These calculated values have been blurred a little, so none is exact

crystal	symmetry	system	method	remark	result
alpha-Al2O3	-	C atom occupying an Al site paired with a Mg atom occupying an Al site	approximate HSE06	C_Al–Mg_Al(-4) has rearranged away from the named sites; the host may rearrange around C_Al–Mg_Al(-4); C_Al–Mg_Al(-4) may not be converged; C_Al–Mg_Al(-5) has rearranged away from the named sites; the host may rearrange around C_Al–Mg_Al(-5); some electrons of C_Al–Mg_Al(-5) may be the host's own; C_Al–Mg_Al(-5) may not be converged	(-4/-5) level measured from the valence band maximum 7.62 eV
β-Ga2O3	-	substitutional Si on the Ga site next to a single N atom replacing O	approximate HSE06	-	+2/+1 level relative to the VBM 1.06 eV
polar orthorhombic HfO2	-	one H atom in an interstitial position and substitutional Al on the Hf site on neighbouring sites	approximate HSE06	-	binding energy of the pair in charge state +1 0.02 eV
α-quartz SiO2	P3221	Hf_Si-O_i pair	approximate HSE06	-	0/-1 level relative to the VBM 3.46 eV
wurtzite AlN	P63mc	nearest-neighbour pair of a single Mg atom replacing Al and substitutional S on the N site	approximate HSE06	-	position of the +1/0 level above the VBM 0.4 eV
WS2	P63/mmc	Be migration by the interstitial mechanism, bulk 2H, charge +2	approximate r2SCAN	-	rate-limiting migration barrier (within the (0 0 1) plane) 0.89 eV
wurtzite GaN	P63mc	nearest-neighbour pair of Cd on the Ga sublattice and As substituting for N	approximate HSE06	As_N–Cd_Ga can rearrange into a lower defect	(0/-1) level measured from the valence band maximum 1.7 eV
BAs	F-43m	O migration by the interstitial mechanism, zinc-blende, charge 0	approximate r2SCAN	-	kinetic barrier to long-range diffusion (in all three dimensions) 2.2 eV